Within ML-r²SCAN, Y$_5$Si$_3$ deposited on H-terminated diamond(111) is found to have an interfacial energy σ of 0.16 J/m^2.
Within ML-r²SCAN, dinickel silicide deposited on AlGaAs$_2$(001) is found to have an interfacial energy σ of 1.53 J/m^2.